Approximate values: calculated results with some random noise added.

The approximate r²SCAN formation energy of a vacancy for W migration by the vacancy mechanism in Mo (Im-3m, bcc, on Mo's site, paired with a vacancy of Mo) is 2.4 eV.
Density functional theory with approximate r²SCAN puts the formation energy of a vacancy for vacancy-assisted diffusion of substitutional chromium on platinum sites in fcc Pt (remark: In r2SCAN the guest polarises the host, so that the supercell has 14 Bohr magnetons at the lowest form, and 8 at the saddle) at about 0.50 eV.
For the formation energy of a vacancy of Mg migration by the vacancy mechanism in Pt (Fm-3m, fcc, on Pt's site, paired with a vacancy of Pt), approximate r²SCAN yields 0.48 eV.
For Co migration by the vacancy mechanism in Nb (Im-3m, bcc, on Nb's site, paired with a vacancy of Nb), the formation energy of a vacancy at the approximate r²SCAN level of theory is about 3.30 eV.
Going by approximate r²SCAN, the formation energy of a vacancy for Pt migration by the vacancy mechanism in Ni (Fm-3m, fcc, on Ni's site, paired with a vacancy of Ni) should be 1.81 eV.
